To the reader: each result here is what a machine-learned model estimates the named functional would give, not a calculation or measurement. Some random noise has been added.

For a defect pair of a P-on-Zn substitution and Na in an interstitial position in wurtzite zinc oxide (P63mc), we find the surrogate HSE06 binding energy (positive if they attract) (between neutral defects) to be 0.8 eV.
Note that the surrogate HSE06 E<sub>bind</sub> (positive = bound) for neutral defects for Bi on Zn's site next to interstitial Na in zinc-blende ZnSe (F-43m) is 0.7 eV.
For Se_O–Cu_Sn in cassiterite (SnO2), the binding energy (positive if they attract) (between neutral defects) expected from surrogate HSE06 is 1.52 eV.
We consider the boron-on-Si substitution at the interface of Si(111) with an overlayer of Ni3Sn4 (remark: an idealized interface), for which the surrogate r²SCAN segregation energy (best interface site versus semiconductor bulk, negative values favour pile-up) is -0.3 eV.
We report the surrogate HSE06 binding energy for neutral pair from neutral constituents (positive = bound) for Bi on O's site next to Ti on Zn's site in wurtzite ZnO (P63mc) as 0.9 eV.
The impurity-modified work of separation obtained with surrogate r²SCAN+rVV10 for the Cu(111)/B-terminated ZrB2(0001) interface with fluorine at a dose of 4.9e14 cm^-2 (remark: this method has passed no lab check, and failed one on pairs that react) is 2.0 J/m².
For the pairing energy (neutral defects, energy released on pairing) of the complex formed by an Ag-for-Ge substitution and a B interstitial (Ag_Ge–B_i) in zinc-blende Si0.5Ge0.5 (F-43m, ordered alloy structure), surrogate HSE06 yields 3.1 eV.
Question: For a nearest-neighbor Cu_i–Zr_Hf pair in m-HfO2, what is the Eb (neutral pair from neutral constituents, energy cost of separating the pair) in surrogate HSE06? Answer: 0.7 eV.
The entry for the Na(i)–Zr(i) complex in theta-Al2O3 records the surrogate HSE06 Eb (neutral pair from neutral constituents, isolated defects minus complex) as 0.2 eV.
The predicted solute segregation energy (energy with the dopant at its preferred interface site less that with it in the semiconductor) for substitutional beryllium on the Si site at an interface site in the Mo3Ge/Si(100) stack (remark: an idealized interface), using surrogate r²SCAN, is -1.6 eV.
